Compound & Symmetry & Method & Estimated band gap [eV] \\
\hline
Hf4 N5 Nb1 & C2/m, no. 12 & ML-hybrid DFT (HSE06) & 0.00 \\